Estimates for ideal, clean interfaces

formula	functional	remark	result
hexagonal Ru(10-11)/tetragonal Nb4N5(001)	ML-estimated r²SCAN+rVV10	-	separation work 3.11 J m-2
Fd-3m HfMo2(110) on Pm-3m PrMg(110)	ML-estimated r²SCAN+rVV10	-	separation work 3.03 J m-2
Sc(0001)–molybdenum disilicide-structured WSi2(101) interface	ML-estimated r²SCAN+rVV10	this method has passed no lab check, and failed one on pairs that react	ideal work of separation (W_sep) 3.93 J m-2
CoAl(110) on B-ended AlB2(0001) (aluminium diboride structure)	ML-estimated r²SCAN+rVV10	this method has passed no lab check, and failed one on pairs that react	ideal work of separation (W_sep) 3.49 J m-2
P-3m1 CaCd2P2(10-11) on Pnma PbCl2(001)	ML-estimated r²SCAN+rVV10	-	separation work 0.46 J m-2
orthorhombic BaH2(001)/cubic ZnSe(111)B	ML-estimated r²SCAN+rVV10	-	separation work 1.51 J m-2
perovskite CaSnO3(010)/orthorhombic PdSe2(001)	ML-estimated r²SCAN+rVV10	-	separation work 0.71 J m-2
orthorhombic YGe(001)/cubic HfB12(100)	ML-estimated r²SCAN+rVV10	-	separation work 2.66 J m-2